Estimated by a model fitted to DFT

P4/mmm MnPt(110) grown on I4/mcm Ta2Ni(211) / surrogate r²SCAN+rVV10 / ideal work of separation 4.6 J/m^2
P6_3/mmc Ti2AlN(0001) grown on P6_3/mmc NiAs(10-10) / surrogate r²SCAN+rVV10 / ideal work of separation 3.7 J/m^2
P6/mmm LaGa2(0001) grown on P-6m2 MoC(11-20) / surrogate r²SCAN+rVV10 / ideal work of separation 2.8 J/m^2
P6_3/mmc PtSb(10-11) grown on Fm-3m NaCl(110) / surrogate r²SCAN+rVV10 (remark: this method failed a lab check: work of separation) / ideal work of separation 0.5 J/m^2
I-42m V3S(101) grown on P6/mmm LaZn5(11-21) / surrogate r²SCAN+rVV10 / ideal work of separation 2.9 J/m^2
Ca(001) on LaOCl(001) (matlockite structure) / surrogate r²SCAN+rVV10 (remark: this method failed a lab check: a work of adhesion's change between two substrates) / ideal work of separation 0.4 J/m^2
Fm-3m Au(100) on P6/mmm AlB2(10-12) / surrogate r²SCAN+rVV10 / ideal work of separation 2.7 J/m^2
C2/m Ni3Sn4(20-1) grown on Cmcm CaAg(010) / surrogate r²SCAN+rVV10 / ideal work of separation 1.8 J/m^2